Estimated by a model fitted to DFT

{"compound": "4H-SiC", "system": "Al on the Si sublattice in the first coordination shell of Sn substituting for C", "method": "ML-estimated HSE06", "remark": "shallow levels aren't counted", "E(0/-1) − E_VBM [eV]": 1.62}
{"compound": "baddeleyite-type HfO2", "system": "nearest-neighbor pair of Y at a Hf site and substitutional Be on the Hf sublattice", "method": "estimated HSE06", "complex binding energy with E_F at mid-gap [eV]": -0.08}
{"compound": "alpha-quartz SiO2", "space_group": "P3221", "system": "O vacancy beside a Fe_Si substitution", "method": "surrogate HSE06", "neutral-state association energy [eV]": 2.42}
{"compound": "CdTe", "system": "N interstitial in the -1 charge state, zinc-blende", "method": "surrogate r2SCAN", "migration barrier [eV]": 0.9}
{"compound": "wurtzite GaN", "space_group": "P63mc", "system": "nearest-neighbor pair of Sr replacing a Ga atom and As at a N site", "method": "estimated HSE06", "remark": "shallow levels aren't counted", "CBM-referenced depth of ε(+1/0) [eV]": 2.4}
{"compound": "InGaZnO4", "space_group": "P2/m", "system": "Sb_In substitutional defect directly beside a single Al atom replacing In, an ordered alloy", "method": "ML-estimated HSE06", "binding energy for Al_In(0) + Sb_In(+2) → Al_In–Sb_In(+2) [eV]": 0.03}
{"compound": "diamond", "system": "first-neighbour pair formed by the Na_C substitutional defect and B substituting for C", "method": "ML-predicted HSE06", "remark": "shallow levels aren't counted", "position of the +1/0 level above the VBM [eV]": 1.24}
{"compound": "InP", "space_group": "F-43m", "system": "interstitial ruthenium diffusion, zinc-blende, charge +3", "method": "estimated r2SCAN", "rate-limiting migration barrier [eV]": 1.43}